* Th3Fe3Co9B14C3 (P2/m), (001) surface: an ML model of the study of adsorption in HSE06+D4 (starting from r2SCAN's structures) adsorption energy of Cl by HSE06+D4 -2.10 eV
* YAl3ZnGaB34 (Pmma), (010) surface: ML-DFT (r2SCAN) work function 4.29 eV
* Co4Pt3Sb (R-3m): ML-DFT (r2SCAN) bulk modulus 183 GPa
* NaSrCoH6 (F-43m): ML-hybrid DFT (HSE06) electronic permittivity 3.34